# Machine-learning estimates for materials that may not exist (not simulated directly)

AlW on an a-SiO₂ substrate
functional: ML-DFT (r2SCAN)
remark: a learned potential made the glass; this method failed a lab check
EWF: 4.0 eV

MnTi on amorphous Al2O3 with 2 O/nm² between them
functional: ML-DFT (r2SCAN)
remark: a learned potential made the glass; this method failed a lab check
EWF: 3.7 eV